Machine-learning estimates, not calculations

{"formula": "film of orthorhombic FeAl6(111) on cubic PdGa(100)", "xc": "surrogate r2SCAN+rVV10", "work of separation [J/m²]": 2.65}
{"formula": "film of cubic Ta(110) on hexagonal AuSn(0001)", "xc": "surrogate r2SCAN+rVV10", "work of separation [J/m²]": 3.49}
{"formula": "film of hexagonal AlN(10-10) on rhombohedral NiTiO3(10-11)", "xc": "surrogate r2SCAN+rVV10", "work of separation [J/m²]": 2.15}
{"formula": "film of trigonal SrZn2As2(0001) on rhombohedral RbYS2(0001)", "xc": "surrogate r2SCAN+rVV10", "work of separation [J/m²]": 0.27}
{"formula": "P-3m1 TiTe2(0001) on Fm-3m PbTe(100)", "xc": "surrogate r2SCAN+rVV10", "remark": "this method failed a lab check: work of separation", "work of separation [J/m²]": 0.37}
{"formula": "film of orthorhombic TiSi(210) on orthorhombic SrCO3(101)", "xc": "surrogate r2SCAN+rVV10", "remark": "this method failed a lab check: work of separation", "work of separation [J/m²]": 0.72}
{"formula": "film of tetragonal LaOCl(001) on tetragonal HfO2(001)", "xc": "surrogate r2SCAN+rVV10", "work of separation [J/m²]": 0.29}
{"formula": "film of cubic TiRe(111) on cubic VTc(110)", "xc": "surrogate r2SCAN+rVV10", "work of separation [J/m²]": 5.24}
{"formula": "F-43m NiMnSb(100) on Pm-3m Mg3NF3(100)", "xc": "surrogate r2SCAN+rVV10", "remark": "this method failed a lab check: work of separation", "work of separation [J/m²]": 1.95}
{"formula": "film of tetragonal Hf2Ge(112) on cubic TmMg(110)", "xc": "surrogate r2SCAN+rVV10", "work of separation [J/m²]": 2.76}
{"formula": "film of orthorhombic Cu3Ge(100) on orthorhombic Cr3C(010)", "xc": "surrogate r2SCAN+rVV10", "work of separation [J/m²]": 4.43}
{"formula": "film of tetragonal Pt2Si(101) on tetragonal CdZnTe2(100) [zincblende (110)]", "xc": "surrogate r2SCAN+rVV10", "remark": "this method failed a lab check: work of separation", "work of separation [J/m²]": 1}
{"formula": "film of tetragonal TiAl(101) on orthorhombic Y3Ge5(011)", "xc": "surrogate r2SCAN+rVV10", "work of separation [J/m²]": 2.52}
{"formula": "film of tetragonal ZrO2(100) on cubic MgSe2(110)", "xc": "surrogate r2SCAN+rVV10", "work of separation [J/m²]": 1.06}
{"formula": "film of cubic RbH(110) on tetragonal Na3PaF8(110)", "xc": "surrogate r2SCAN+rVV10", "work of separation [J/m²]": 0.67}
{"formula": "Pm-3m LiTl(110) on Fddd Sc2Te3(001)", "xc": "surrogate r2SCAN+rVV10", "remark": "this method failed a lab check: work of separation", "work of separation [J/m²]": 0.82}
{"formula": "film of tetragonal CoPt(001) on rhombohedral RbSmO2(10-11)", "xc": "surrogate r2SCAN+rVV10", "remark": "this method failed a lab check: work of separation", "work of separation [J/m²]": 0.89}
{"formula": "film of cubic Ag(100) on orthorhombic SrSi6N8(010)", "xc": "surrogate r2SCAN+rVV10", "remark": "this method failed a lab check: work of separation", "work of separation [J/m²]": 1.17}
{"formula": "film of cubic Pd(111) on cubic AlAs(111)B", "xc": "surrogate r2SCAN+rVV10", "remark": "this method failed a lab check: work of separation", "work of separation [J/m²]": 2.86}
{"formula": "film of orthorhombic K2Se3(110) on rhombohedral SbI3(0001)", "xc": "surrogate r2SCAN+rVV10", "work of separation [J/m²]": 0.23}
{"formula": "NiAl(110) on TaN-ended Ta2N(10−11) (ε-Fe2N structure)", "xc": "surrogate r2SCAN+rVV10", "remark": "this method has passed no lab check, and failed one on pairs that react", "work of separation [J/m²]": 2.63}
{"formula": "film of hexagonal NbSe2(0001) on cubic SrS(100)", "xc": "surrogate r2SCAN+rVV10", "remark": "this method failed a lab check: work of separation", "work of separation [J/m²]": 0.46}
{"formula": "film of tetragonal Mo5Si3(110) on cubic MgPd(100)", "xc": "surrogate r2SCAN+rVV10", "work of separation [J/m²]": 3.77}
{"formula": "film of hexagonal LiPd(10-10) on tetragonal Sn(110)", "xc": "surrogate r2SCAN+rVV10", "work of separation [J/m²]": 2.55}
{"formula": "film of tetragonal TiAl(001) on monoclinic TaON(11-1)", "xc": "surrogate r2SCAN+rVV10", "remark": "this method failed a lab check: work of separation", "work of separation [J/m²]": 3.79}
{"formula": "film of cubic RhSi(110) on orthorhombic GdScO3(001)", "xc": "surrogate r2SCAN+rVV10", "remark": "this method failed a lab check: work of separation", "work of separation [J/m²]": 1.75}
{"formula": "film of cubic Ir(100) on cubic YRh2(110)", "xc": "surrogate r2SCAN+rVV10", "work of separation [J/m²]": 4.49}
{"formula": "film of rhombohedral GeTe(11-20) on tetragonal CuBSe2(110)", "xc": "surrogate r2SCAN+rVV10", "work of separation [J/m²]": 0.35}
{"formula": "Co(0001)–ZnTiO3(10−14) interface", "xc": "surrogate r2SCAN+rVV10", "remark": "this method failed a lab check: a work of adhesion's change between two substrates", "work of separation [J/m²]": 1.46}
{"formula": "film of TiO2(110) (P42/mnm) on rhombohedral CdCN2(01-12)", "xc": "surrogate r2SCAN+rVV10", "work of separation [J/m²]": 0.66}
{"formula": "film of cubic NdHg(110) on tetragonal CuInS2(110)", "xc": "surrogate r2SCAN+rVV10", "remark": "this method failed a lab check: work of separation", "work of separation [J/m²]": 1.97}
{"formula": "Ir(111)–WSi-terminated W5Si3(110) interface", "xc": "surrogate r2SCAN+rVV10", "remark": "this method has passed no lab check, and failed one on pairs that react", "work of separation [J/m²]": 5.12}